Machine-learning estimates, not calculations

{"compound": "Ta(110) on a ZnF2(110) substrate", "method": "estimated r2SCAN+rVV10", "remark": "this method failed a lab check: a work of adhesion's change between two substrates", "interfacial work of separation [J/m^2]": 1.44}
{"compound": "MoP(10-10) grown on Nb2AlC(0001)", "method": "estimated r2SCAN+rVV10", "interfacial work of separation [J/m^2]": 4.71}
{"compound": "Fm-3m La(100) on P-62m Pd2Si(11-21)", "method": "estimated r2SCAN+rVV10", "interfacial work of separation [J/m^2]": 2.82}
{"compound": "P-62m TaN(10-10) on Fd-3m ZnRh2O4(111)", "method": "estimated r2SCAN+rVV10", "remark": "this method failed a lab check: work of separation", "interfacial work of separation [J/m^2]": 4.21}
{"compound": "Ti2N(110) grown on AlP(110)", "method": "estimated r2SCAN+rVV10", "remark": "this method failed a lab check: work of separation", "interfacial work of separation [J/m^2]": 2.98}
{"compound": "Pt2Te3(0001) grown on TiSb2(101)", "method": "estimated r2SCAN+rVV10", "interfacial work of separation [J/m^2]": 0.68}
{"compound": "I4/m Ta4N5(100) on R-3m RbLuSe2(0001)", "method": "estimated r2SCAN+rVV10", "remark": "this method failed a lab check: work of separation", "interfacial work of separation [J/m^2]": 0.56}
{"compound": "cubic La(110) grown on Li(110)", "method": "estimated r2SCAN+rVV10", "interfacial work of separation [J/m^2]": 1.15}